Machine-learning estimates for possibly hypothetical materials (not first-principles results):

Fr2O2 [C2/m, monoclinic], T = 300 K by ML-r²SCAN → frequency below which heat is carried (50%) 33.6 cm-1
LiZn2ScS4 [P-1, triclinic], T = 300 K by ML-r2SCAN+rVV10 → frequency below which heat is carried (50%) 42.0 cm-1